Machine-learning estimates, not calculations

[estimated DFT-HSE06] wurtzite AlN, complex of N-site O and Al-site B: binding energy Eb ((B_Al-O_N)• from B_Al× + O_N•, energy released on pairing) = 0.73 eV
[estimated DFT-r2SCAN] rhombohedral LiTaO3, diffusion of interstitial Br, q=+1: migration barrier = 1.04 eV